# Output of a DFT surrogate for possibly hypothetical materials (not calculations)

ML-DFT-r2SCAN run on stack with a mixed oxide of aluminum (50%) and tantalum (50%) between amorphous SiO2 and amorphous HfO2 at a coverage of 10.9×10¹⁴ cations/cm² (remark: a learned potential made the glass; this method failed a lab check; the HfO2 is largely crystalline) finished: Vth change = 0.06 V
ML-DFT-r2SCAN run on a-SiO2/a-HfO2 (oxide layer: 50% Ca + 50% V) (remark: a learned potential made the glass; this method failed a lab check; the HfO2 is largely crystalline) finished: Vth change = -0.46 V
ML-DFT-r2SCAN run on a-SiO2/a-HfO2 (oxide layer: 75% Ge + 25% Pr) (remark: a learned potential made the glass; this method failed a lab check; the HfO2 is largely crystalline) finished: Vth change = -0.22 V
ML-DFT-r2SCAN run on a-SiO2/a-HfO2 (oxide layer: 75% B + 25% Ga) (remark: a learned potential made the glass; this method failed a lab check; the HfO2 is largely crystalline) finished: Vth change = -0.07 V
ML-DFT-r2SCAN run on amorphous SiO2/HfO2 with an oxide layer of 50% Tm and 50% Ba (remark: a learned potential made the glass; this method failed a lab check; the HfO2 is largely crystalline) finished: Vth change = -0.89 V
ML-DFT-r2SCAN run on a-SiO2/a-HfO2 (oxide layer: 75% Sc + 25% Te) (remark: a learned potential made the glass; this method failed a lab check; the HfO2 is largely crystalline) finished: Vth change = -0.28 V
ML-DFT-r2SCAN run on a-SiO2/a-HfO2 (oxide layer: 50% Ra + 50% Nb) (remark: a learned potential made the glass; this method failed a lab check; the HfO2 is largely crystalline) finished: Vth change = -0.77 V
ML-DFT-r2SCAN run on amorphous SiO2/HfO2 with an oxide layer of 75% C and 25% Dy (remark: a learned potential made the glass; this method failed a lab check; the HfO2 is largely crystalline) finished: Vth change = -0.50 V
ML-DFT-r2SCAN run on amorphous SiO2/HfO2 with an oxide layer of 50% Mg and 50% In (remark: a learned potential made the glass; this method failed a lab check; the HfO2 is largely crystalline) finished: Vth change = -0.26 V
ML-DFT-r2SCAN run on a-SiO2/a-HfO2 (oxide layer: 75% Sn + 25% Ba) (remark: a learned potential made the glass; this method failed a lab check; the HfO2 is largely crystalline) finished: Vth change = -0.44 V
ML-DFT-r2SCAN run on amorphous SiO2/HfO2 with an oxide layer of 50% Nd and 50% Ti (remark: a learned potential made the glass; this method failed a lab check; the HfO2 is largely crystalline) finished: Vth change = -0.30 V
ML-DFT-r2SCAN run on a-SiO2/a-HfO2 (oxide layer: 75% Nb + 25% Zr) (remark: a learned potential made the glass; this method failed a lab check; the HfO2 is largely crystalline) finished: Vth change = -0.16 V
ML-DFT-r2SCAN run on amorphous SiO2/HfO2 with an oxide layer of 50% Al and 50% Tm, at 3.6×10¹⁴ cations/cm² (remark: a learned potential made the glass; this method failed a lab check; the HfO2 is largely crystalline) finished: Vth change = -0.09 V
ML-DFT-r2SCAN run on a-SiO2/a-HfO2 (oxide layer: 75% Te + 25% La) (remark: a learned potential made the glass; this method failed a lab check; the HfO2 is largely crystalline) finished: Vth change = -0.73 V
ML-DFT-r2SCAN run on a-SiO2/a-HfO2 (oxide layer: 75% Sn + 25% Tb) (remark: a learned potential made the glass; this method failed a lab check; the HfO2 is largely crystalline) finished: Vth change = -0.11 V
ML-DFT-r2SCAN run on a-SiO2/a-HfO2 (oxide layer: 50% Ag + 50% W) (remark: a learned potential made the glass; this method failed a lab check; the HfO2 is largely crystalline) finished: Vth change = -0.68 V
ML-DFT-r2SCAN run on stack with Ra oxide between amorphous SiO2 and amorphous HfO2 (remark: a learned potential made the glass; this method failed a lab check; the HfO2 is largely crystalline) finished: Vth change = -1.12 V
ML-DFT-r2SCAN run on amorphous SiO2/HfO2 with an oxide layer of 75% Po and 25% Li (remark: a learned potential made the glass; this method failed a lab check; the HfO2 is largely crystalline) finished: Vth change = -0.94 V
ML-DFT-r2SCAN run on stack with Ce oxide between amorphous SiO2 and amorphous HfO2 (remark: a learned potential made the glass; this method failed a lab check; the HfO2 is largely crystalline) finished: Vth change = -0.49 V
ML-DFT-r2SCAN run on a-SiO2/a-HfO2 (oxide layer: 75% Sr + 25% Ac) (remark: a learned potential made the glass; this method failed a lab check; the HfO2 is largely crystalline) finished: Vth change = -1.05 V
ML-DFT-r2SCAN run on amorphous SiO2/HfO2 with an oxide layer of 75% V and 25% Ba (remark: a learned potential made the glass; this method failed a lab check; the HfO2 is largely crystalline) finished: Vth change = -0.59 V
ML-DFT-r2SCAN run on a-SiO2/a-HfO2 (oxide layer: 50% Th + 50% Te) (remark: a learned potential made the glass; this method failed a lab check; the HfO2 is largely crystalline) finished: Vth change = -0.57 V
ML-DFT-r2SCAN run on a-SiO2/a-HfO2 (oxide layer: 50% Po + 50% Tc) (remark: a learned potential made the glass; this method failed a lab check; the HfO2 is largely crystalline) finished: Vth change = -0.63 V